Calculated results with some random noise added

{"compound": "4H-SiC", "space_group": "P63mc", "system": "P on Si's site next to a vacancy of C", "method": "approximate HSE06 hybrid DFT", "binding energy (positive if they attract) (P_Si(+1) + v_C(-2) → P_Si–v_C(-1)) [eV]": 1.79}
{"compound": "α-gallium mononitride", "system": "complex of a native gallium interstitial and aluminum incorporated on the gallium sublattice", "method": "approximate HSE06 hybrid DFT", "remark": "Al_Ga–Ga_i(+3) has rearranged away from the named sites", "binding energy (positive if they attract) (Al_Ga(0) + Ga_i(+3) → Al_Ga–Ga_i(+3)) [eV]": 0.45}
{"compound": "cubic gallium monophosphide", "space_group": "F-43m", "system": "migration of the zirconium interstitial, zinc-blende, charge state 0, unpaired electrons: 2", "method": "approximate HSE06 hybrid DFT", "migration barrier (in all three dimensions) [eV]": 1.64}
{"compound": "monoclinic indium gallium zinc oxide", "space_group": "P2/m", "system": "complex of fluorine at an interstitial site and aluminum incorporated on the gallium sublattice, ordered alloy", "method": "approximate HSE06 hybrid DFT", "remark": "Al_Ga–F_i can rearrange into a lower defect", "transition level above valence band (0/-1) [eV]": 0.86}
{"compound": "monoclinic ZrO2", "space_group": "P21/c", "system": "Hf on Zr's site next to Mg on Zr's site", "method": "approximate HSE06 hybrid DFT", "remark": "the host may rearrange around Hf_Zr–Mg_Zr(+1); the host may rearrange around Mg_Zr(+1)", "binding energy (positive if they attract) (Hf_Zr(0) + Mg_Zr(+1) → Hf_Zr–Mg_Zr(+1)) [eV]": 0.31}
{"compound": "ZB gallium monoarsenide", "system": "gallium–arsenic divacancy", "method": "approximate HSE06 hybrid DFT", "remark": "v_As can rearrange into a lower defect; v_Ga can rearrange into a lower defect", "binding energy (positive if they attract) (between neutral defects) [eV]": 2.95}
{"compound": "hexagonal La2O3", "space_group": "P-3m1", "system": "N on O's site next to a vacancy of O", "method": "approximate HSE06 hybrid DFT", "remark": "a level of N_O–v_O may be missing", "binding energy (positive if they attract) (between neutral defects) [eV]": 1.89}
{"compound": "HfZrO4", "space_group": "Pc", "system": "N on O's site next to Ta on Hf's site, an ordered alloy", "method": "approximate HSE06 hybrid DFT", "binding energy (positive if they attract) (N_O(+3) + Ta_Hf(+1) → N_O–Ta_Hf(+4)) [eV]": -0.34}
{"compound": "α-quartz silicon(IV) oxide", "system": "complex of fluorine incorporated on the oxygen sublattice and carbon incorporated on the silicon sublattice", "method": "approximate HSE06 hybrid DFT", "remark": "the host may rearrange around F_O(0)", "binding energy (positive if they attract) (between neutral defects) [eV]": 2.42}
{"compound": "o-hafnium(IV) oxide", "space_group": "Pca21", "system": "complex of tantalum incorporated on the hafnium sublattice and carbon incorporated on the oxygen sublattice", "method": "approximate HSE06 hybrid DFT", "remark": "some electrons of C_O–Ta_Hf(-7) may be the host's own; C_O–Ta_Hf(-7) may not be converged; some electrons of Ta_Hf(-5) may be the host's own; Ta_Hf(-5) may not be converged", "binding energy (positive if they attract) (Fermi level at the conduction band's bottom) [eV]": -0.98}
{"compound": "corundum (aluminum(III) oxide)", "system": "complex of lanthanum incorporated on the aluminum sublattice and hafnium incorporated on the aluminum sublattice", "method": "approximate HSE06 hybrid DFT", "binding energy (positive if they attract) (Hf_Al(+1) + La_Al(0) → Hf_Al–La_Al(+1)) [eV]": 0.52}
{"compound": "c-elemental silicon", "system": "complex of platinum at a substitutional site and carbon at a substitutional site", "method": "approximate HSE06 hybrid DFT", "binding energy (positive if they attract) (C_Si(0) + Pt_Si(0) → C_Si–Pt_Si(0)) [eV]": 0.67}